Q: What does ML-PBEsol give for monoclinic Nb3Sn2S4 [C2/m]?
A: The estimated band gap is 0.00 eV.

Q: What does ML-r2SCAN give for Pb11P5O26 [C2/m]?
A: The formation energy is -1.86 eV/atom.

Task: estimate the ML-r2SCAN+rVV10 with HSE06 band edges result for WO3 (001) contacted by Co2Si (001) (remark: this method failed a lab check).
Answer: electron barrier -0.77 eV

Task: estimate the ML-r2SCAN with HSE06 band edges result for the Zn_Ca defect in orthorhombic ZnCa2Si2O7 [Fdd2] (growth conditions most conducive to defect formation) (remark: further charges may be stable).
Answer: formation energy with Fermi level in mid gap 0.86 eV

Q: What does ML-r2SCAN give for GaLa on amorphous Al2O3 (remark: a learned potential made the glass; this method failed a lab check)?
A: The effective work function is 3.34 eV.

Task: estimate the ML-r2SCAN+rVV10 result for rhombohedral Be3Te4S13 [R3m].
Answer: hole mass 2.08 m_e

Task: estimate the ML-RPBE result for the monoclinic Hf3Dy2Te7(001) surface [C2/m].
Answer: adsorption energy of O by RPBE -1.47 eV

Task: estimate the ML-r2SCAN result for tetragonal SnAl3Zn4La2 [P-4m2].
Answer: formation energy -0.46 eV/atom

Q: What does ML-r2SCAN give for the hexagonal AlCr2Ti2ZrC4(10-10) surface [P6_3/mmc]?
A: The surface energy is 2.03 J/m2.

Q: What does ML-r2SCAN give for the neutral V_La defect in monoclinic PbAg2La7CaSi6As3 [Cm] (La-rich conditions)?
A: The formation energy is 4.41 eV.

Q: What does ML-r2SCAN+rVV10 give for Zr2Si (001) deposited on VN (100) (remark: this method failed a lab check)?
A: The work of separation is 3.40 J/m².

Task: estimate the ML-r2SCAN+rVV10 with HSE06 band edges result for F-43m AlAs(111)A on P-3m1 SrMg2Bi2(0001).
Answer: valence offset (film less substrate) -0.98 eV

Task: estimate the ML-RPBE result for the tetragonal Ti4OGa3(001) surface [I4/mmm].
Answer: adsorption energy of H by RPBE -0.15 eV

Q: What does ML-HSE06 give for the tetragonal SnIn2CdAs4(101) surface [I-42m] (from the bulk band edges)?
A: The ionization energy is 5.03 eV.

Q: What does ML-r2SCAN and r2SCAN+rVV10 give for monoclinic Ag2B2Te3Se [C2/m]?
A: The static dielectric constant is 11.0.

Q: What does ML-r2SCAN give for the orthorhombic SnSr3Li(111) surface [Cmcm]?
A: The work function is 2.51 eV.

Q: What does ML-r2SCAN+rVV10 with HSE06 band edges give for AlGaN2 (100) [wurtzite (11-20)] contacted by NdPt2 (110), coincidence cell 2 (remark: this method failed a lab check; 4f levels left out)?
A: The electron barrier is 2.10 eV.

Task: estimate the ML-r2SCAN result for PtGe on BeTe(001).
Answer: interface energy 0.90 J/m²

Task: estimate the ML-r2SCAN+rVV10 with HSE06 band edges result for single-layer BiOBr supported on TiS2 (remark: this method failed a lab check).
Answer: electron barrier 1.07 eV

Task: estimate the ML-r2SCAN result for the monoclinic Nd4C3O4(13-1) surface [P2/m] (from the bulk band edges) (remark: 4f levels left out).
Answer: ionization energy 3.96 eV

Task: estimate the ML-r2SCAN+U on a learned potential's paths result for Ca migration by the vacancy mechanism in CaCuO2 [Pc] (charge: 2, path: the easiest).
Answer: migration barrier 1.03 eV

Q: What does ML-r2SCAN give for hexagonal PtPd7Al4Li4 [P6mm]?
A: The phonon-limited resistivity at 300 K is 9.3 μΩ cm.

Task: estimate the ML-r2SCAN+rVV10 result for the (100) surface of NaPb4S5 [I4/m].
Answer: surface energy 0.41 J/m2

Task: estimate the ML-r2SCAN result for amorphous Ga55Mg31Si14 oxide (remark: a learned potential made the glass).
Answer: formation energy -2.54 eV/atom

Q: What does ML-r2SCAN with hybrid band edges give for 4H-SiC with an a-Zr0.9Ga0.1O1.95 overlayer (remark: a learned potential made the glass; this method failed a lab check)?
A: The electron barrier is 0.37 eV.

Task: estimate the ML-HSE06 result for the I_Se defect in epsilon-gallium selenide (remark: further charges may be stable).
Answer: transition level above valence band (+1/0) 1.37 eV

Task: estimate the ML-r2SCAN with HSE06's shift result for a-Hf34.6Si3.8O30.8N30.8 (remark: a learned potential made the glass; this method failed a lab check).
Answer: estimated Tauc gap 3.34 eV

Q: What does ML-r2SCAN+rVV10 with HSE06 band edges give for the H_i defect in tetragonal ThAsBr [P4/nmm] (growth conditions most conducive to defect formation) (remark: further charges may be stable)?
A: The formation energy with Fermi level in mid gap is 1.25 eV.

Task: estimate the ML-HSE06 result for the (010) surface of C8H24F6Na7NiP [P-1] (from the bulk band edges).
Answer: ionization energy 4.78 eV

Q: What does ML-r2SCAN+rVV10 with HSE06 band edges give for Sr-ended SrZrO3 (101) with a Zn (0001) overlayer?
A: The electron barrier is 1.76 eV.

Q: What does ML-r2SCAN+rVV10 give for a neutral O vacancy in C12H10O16Tb2 [P-1] (O-rich)?
A: The formation energy is 3.53 eV.

Q: What does ML-HSE06 give for the N_i defect in orthorhombic Hf2LiN3 [Cmc2_1] (remark: further charges may be stable)?
A: The transition level above valence band (0/-1) is 1.68 eV.